Machine-learning estimates for materials that may not exist (not first-principles results):

ML-RPBE run on Pd8Si2S (11-1) surface in C2/m, No. 12 finished: RPBE adsorption energy of OH = 0.45 eV
ML-RPBE run on Y2Ru4GeP3 (103) surface in P4mm, No. 99 finished: RPBE adsorption energy of OH = -0.96 eV
ML-RPBE run on SbSiSe3 (0001) surface in P-31m, No. 162 finished: DFT-RPBE adsorption energy E_ads of H = 1.45 eV
an ML model of the study of adsorption in HSE06 (starting from r2SCAN's structures) run on Bi2SbPd18Se3 in R-3m, (21-34) surface finished: CO adsorption energy (HSE06) = -1.79 eV
an ML model of the study of adsorption in HSE06+D4 (starting from r2SCAN's structures) run on TaMnFeAl in F-43m, (111) surface finished: HSE06+D4 adsorption energy of sulfur = -3.05 eV
ML-RPBE run on YPd4Ge2 (112) surface in P42/mnm, No. 136 finished: DFT-RPBE adsorption energy E_ads of N = 0.54 eV
ML-r²SCAN run on AlAu (001) surface in P4/nmm, No. 129 finished: ΔE_H* (r2SCAN) = 0.11 eV
an ML model of the study of adsorption in HSE06 (starting from r2SCAN+rVV10's structures) run on Rb2BiSe3 in Cmcm, (001) surface finished: H adsorption energy (HSE06) = -0.13 eV
ML-RPBE run on Fe6Co3SnIr2 (221) surface in Fm-3m, No. 225 finished: RPBE adsorption energy of OH = -0.46 eV
an ML model of the study of adsorption in HSE06 (starting from r2SCAN+rVV10's structures) run on ZrCoGa in Pnma, (210) surface finished: CO adsorption energy (HSE06) = -2.21 eV
an ML model of the study of adsorption in HSE06 (starting from r2SCAN's structures) run on RuOsB2 (11-20) surface in P-6m2, No. 187 finished: O adsorption energy (HSE06) = -0.74 eV
ML-RPBE run on Y6Fe23 in Fm-3m, (111) surface finished: DFT-RPBE adsorption energy E_ads of N = -1.80 eV
an ML model of the study of adsorption in HSE06+D4 (starting from r2SCAN's structures) run on CoAs (cobalt monoarsenide) in Pnma, No. 62, (001) face finished: HSE06+D4 adsorption energy of hydrogen = -0.30 eV
ML-RPBE run on Lu3La (111) surface in Pmm2, No. 25 finished: DFT-RPBE adsorption energy E_ads of H = -0.88 eV
ML-r²SCAN run on NbGa2Al in I-4m2, (100) surface finished: ΔE_O* (r2SCAN) = -1.43 eV
ML-RPBE run on Ho3Fe11B4 (20-21) surface in P6/mmm, No. 191 finished: DFT-RPBE adsorption energy E_ads of H = -0.81 eV